Within ML-r2SCAN, monoclinic BaAuGe2 (barium gold germanide) (space group C2/c) is found to have a wavelength (dip in reflectance) of 512 nm. Within ML-r2SCAN, cubic La2N (lanthanum nitride) (space group Fd-3m) is found to have a wavelength (dip in reflectance) of 433 nm. CuNiAg3 (space group R3) was studied in ML-r2SCAN, where its wavelength (dip in reflectance) equals 540 nm. trigonal intermetallic Ca2GaBiMn (space group P31m) was studied in ML-r2SCAN+rVV10, where its wavelength (dip in reflectance) equals 497 nm. Within ML-r2SCAN+rVV10, monoclinic As3La6P2Si (space group C2/m) is found to have a wavelength (dip in reflectance) of 553 nm. Within ML-r2SCAN, rhombohedral BP3S4Y8 (space group R-3m) is found to have a wavelength (dip in reflectance) of 554 nm. Within ML-r2SCAN+rVV10, tetragonal As2PSr2 (space group P4/mbm) is found to have a wavelength (dip in reflectance) of 490 nm. hexagonal intermetallic Mg5FeCo4Rh2 (space group P-6) was studied in ML-r2SCAN, where its wavelength (dip in reflectance) equals 507 nm. Within ML-r2SCAN, tetragonal intermetallic Ca4AuIn3 (space group P4/mmm) is found to have a wavelength (dip in reflectance) of 474 nm. hexagonal Zr4NiPb2As (zirconium nickel lead arsenide) (space group P-6m2) was studied in ML-r2SCAN, where its wavelength (dip in reflectance) equals 526 nm. Within ML-r2SCAN, tetragonal intermetallic Co3Ir2Pt (space group P4/mmm) is found to have a wavelength (dip in reflectance) of 516 nm. tetragonal ThMn4B4 (thorium manganese boride) (space group P42/nmc) was studied in ML-r2SCAN, where its wavelength (dip in reflectance) equals 482 nm. cubic BiGePd (space group F-43m) was studied in ML-r2SCAN+rVV10, where its wavelength (dip in reflectance) equals 530 nm. Within ML-r2SCAN, orthorhombic intermetallic Y3Ru2Fe9 (space group Immm) is found to have a wavelength (dip in reflectance) of 474 nm. Mg3PtPd2Ga3 (space group P-62m) was studied in ML-r2SCAN, where its wavelength (dip in reflectance) equals 415 nm. tetragonal Au4GaSi2Sn (space group I4/mmm) was studied in ML-r2SCAN+rVV10, where its wavelength (dip in reflectance) equals 632 nm.